Surrogate-model predictions

rutile germanium dioxide, vanadium in an interstitial position paired with Sn on the Ge site by ML-predicted DFT-HSE06 => complex binding energy (E_F = E_v + E_g/2, isolated defects minus complex) 0.12 eV
polar orthorhombic HfO2, complex of a vacant Hf site and a Cr atom at an interstitial site by ML-estimated HSE06 => binding energy of the -1 complex 5.01 eV
3C-SiC, Be at a Si site paired with a H atom at an interstitial site by surrogate HSE06 => neutral binding energy 3.87 eV
anatase TiO2, Se replacing an O atom paired with the O vacancy by ML-estimated HSE06 (remark: shallow levels aren't counted) => +8/+6 charge-state transition energy above the VBM 1.18 eV
rutile SnO2, Hf on Sn's site next to N on O's site by estimated HSE06 => binding energy of the pair in charge state -1 -0.13 eV
wurtzite AlN, Sr on Al's site next to a vacancy of Al by ML-HSE06 => binding energy (attraction positive) for Sr_Al(-1) + v_Al(0) → Sr_Al–v_Al(-1) 1.2 eV
bulk 2H-WS2, La substituting for W and a single Sc atom replacing W side by side by ML-predicted HSE06 => binding energy (positive if they attract) (La_W(0) + Sc_W(-1) → La_W–Sc_W(-1)) 0.82 eV
baddeleyite (ZrO2), Al on the Zr site paired with a Fe_i interstitial by ML-predicted HSE06 => pair binding energy at total charge +2 1.72 eV
diamond cubic Si (space group Fd-3m), complex of arsenic on the silicon site and a copper interstitial by ML-estimated HSE06 (remark: shallow levels aren't counted) => transition level for +2/+1 relative to the VBM 0.57 eV
hexagonal La2O3, Al replacing a La atom paired with a B atom occupying a La site by ML-estimated HSE06 => binding energy when E_F lies at the conduction band's bottom 0.28 eV
β-Ga2O3, single O interstitial in the first coordination shell of La at a site normally held by Ga by estimated HSE06 (remark: shallow levels aren't counted) => transition level above valence band (+1/0) 1.48 eV
zinc-blende GaAs (space group F-43m), nearest-neighbor pair of Sn at a Ga site and substitutional F on the As sublattice by ML-HSE06 (remark: shallow levels aren't counted) => location of ε(+1/-1) above the valence band edge 0.95 eV
InGaZnO4 (space group P2/m), complex of an In vacancy and a vacancy on the Zn site, an ordered alloy by surrogate HSE06 (remark: shallow levels aren't counted) => location of ε(-2/-4) above the valence band edge 2.13 eV
α-quartz SiO2, nearest-neighbor pair of a Li interstitial and a C atom occupying a Si site by ML-HSE06 => energy gain upon C_Si(0) + Li_i(+1) → C_Si–Li_i(+1) 0.23 eV
hexagonal BN, nearest-neighbour configuration of substitutional Ba on the B site and the Se-on-N substitution by ML-estimated HSE06 => E_B (neutral) 4.64 eV
wurtzite BeO, Zr_Be-Co_i complex by ML-estimated HSE06 => pair binding energy (Zr_Be(+1) + Co_i(+1) → Zr_Be–Co_i(+2)) 0.01 eV